Estimates, from a fitted model

Columns: ML-estimated band gap [electron volts]; ML-estimated highest phonon frequency [meV]; ML-estimated bulk modulus [GPa]; ML-estimated average atomic volume [Å³]; ML-estimated energy of formation [eV atom⁻¹]
Ge2Te3 1.02 34.5 24 30.8 -0.12
NdMgAsO 1.99 53.1 80 19.19 -2.24
Ni3ZrSn2O9 3.08 90.7 190 10.95 -2.01
Er2InAgS7 1.89 47.8 64 21.7 -1.26
Cr0.97In0.03F3 3.94 79.2 30 11.96 -2.98
Eu3Al2P4 0.86 47.8 59 23.8 -1.27
Sb2Te0.5Se2.5 0.56 24.1 39 27.9 -0.24
EuErRbS3 2.24 33.2 45 27.2 -2.23